| Formula | Method | Remark | Valence offset (film less substrate) [eV] |
|---|---|---|---|
| P21/m HfSe3(001) on P63/mmc BN(0001) | ML-r²SCAN+rVV10 with HSE06 band edges | - | 0.9 |
| cubic Gd3Ga5O12 (110)/monoclinic Y2S3 (10-1) interface | ML-r²SCAN+rVV10 with HSE06 band edges | 4f levels left out | -2.2 |
| P-3m1 HfS2(0001) on Fm-3m PbS(100), fit 2 | ML-r²SCAN+rVV10 with HSE06 band edges | - | -1.7 |
| trigonal BaMg2P2 (0001)/tetragonal SnO2 (100) interface | ML-r²SCAN+rVV10 with HSE06 band edges | - | 3.0 |
| tetragonal CuBSe2 (101)/tetragonal PtS (110) interface | ML-r²SCAN+rVV10 with HSE06 band edges | - | 0.3 |
| rhombohedral CuInO2 (11-20)/tetragonal WO3 (001) interface | ML-r²SCAN+rVV10 with HSE06 band edges | - | 1.4 |
| tetragonal Cu2ZnGeSe4 (001)/hexagonal BaAgP (0001) interface | ML-r²SCAN+rVV10 with HSE06 band edges | - | -1.0 |
| cubic Na2S (111)/cubic BaSnO3 (100) interface | ML-r²SCAN+rVV10 with HSE06 band edges | - | 0.9 |
| brownmillerite-type Ca2Al2O5 (010)/orthorhombic LiC (011) interface | ML-r²SCAN+rVV10 with HSE06 band edges | - | 0.3 |
| I-42d AgGaTe2(110) on Fm-3m Rb2PtCl6(111) | ML-r²SCAN+rVV10 with HSE06 band edges | - | 2.3 |
| I4/mmm Th2N2Te(101) on Pnma CaZrO3(010) | ML-r²SCAN+rVV10 with HSE06 band edges | - | 2.8 |
| orthorhombic Ag3AsS4 (010)/hexagonal ZnO (10-10) interface | ML-r²SCAN+rVV10 with HSE06 band edges | - | 0.9 |
| tetragonal BaTiO3 (100)/orthorhombic Ta3N5 (001) interface | ML-r²SCAN+rVV10 with HSE06 band edges | - | -1.6 |
| pyrochlore La2Sn2O7 (100)/cubic Ba2MgWO6 (100) interface | ML-r²SCAN+rVV10 with HSE06 band edges | - | 0.0 |
| cubic SrF2 (110)/tetragonal ZnGeAs2 (110) interface | ML-r²SCAN+rVV10 with HSE06 band edges | - | -5.7 |
| cubic MgAl2O4 (100)/hexagonal CdSe (10-10) interface | ML-r²SCAN+rVV10 with HSE06 band edges | - | -2.8 |
| P63/mmc MoS2(0001) on Fm-3m PbSe(110) | ML-r²SCAN+rVV10 with HSE06 band edges | - | -0.9 |
| rhombohedral GeTe (11-20)/tetragonal BaSrTi2O6 (100) [perovskite (110)] interface | ML-r²SCAN+rVV10 with HSE06 band edges | - | 3.3 |
| tetragonal PbF4 (001)/cubic SrF2 (110) interface | ML-r²SCAN+rVV10 with HSE06 band edges | - | -2.4 |
| Cmcm SnSe(010) on F-43m GaN(100) | ML-r²SCAN+rVV10 with HSE06 band edges | - | 1.9 |
| orthorhombic ScAlN2 (110) [wurtzite (10-10)]/orthorhombic GeSe (100) interface, lattice match 3 | ML-r²SCAN+rVV10 with HSE06 band edges | - | -1.7 |
| hexagonal CdS (10-10)/rhombohedral La4Ti3O12 (0001) interface | ML-r²SCAN+rVV10 with HSE06 band edges | - | 1.2 |
| rhombohedral KTbS2 (10-11)/orthorhombic BaZnF4 (110) interface | ML-r²SCAN+rVV10 with HSE06 band edges | 4f levels left out | 3.3 |
| cubic Cu3VS4 (110)/TiO2 (100) [P42/mnm] interface | ML-r²SCAN+rVV10 with HSE06 band edges | - | 2.4 |
| rock-salt LiF (100)/trigonal CaMg2Sb2 (0001) interface | ML-r²SCAN+rVV10 with HSE06 band edges | - | -7.0 |
| cubic ZnGa2O4 (100)/hexagonal MoSe2 (0001) interface | ML-r²SCAN+rVV10 with HSE06 band edges | - | -3.2 |
| orthorhombic BaZnF4 (010)/orthorhombic BaB2Se6 (001) interface | ML-r²SCAN+rVV10 with HSE06 band edges | - | -3.4 |
| trigonal La2O2S (01-11)/tetragonal CuInS2 (101) interface | ML-r²SCAN+rVV10 with HSE06 band edges | - | -0.9 |
| orthorhombic BaSi2O5 (100)/cubic Ge (100) interface | ML-r²SCAN+rVV10 with HSE06 band edges | - | -4.1 |
| F-43m InAs(110) on Amm2 BaTiO3(010) | ML-r²SCAN+rVV10 with HSE06 band edges | - | 3.0 |
| tetragonal SnO2 (100)/SiC (110) [F-43m] interface | ML-r²SCAN+rVV10 with HSE06 band edges | - | -2.0 |
| cubic SrS (100)/α-BaCu2S2 (100) interface | ML-r²SCAN+rVV10 with HSE06 band edges | - | -1.2 |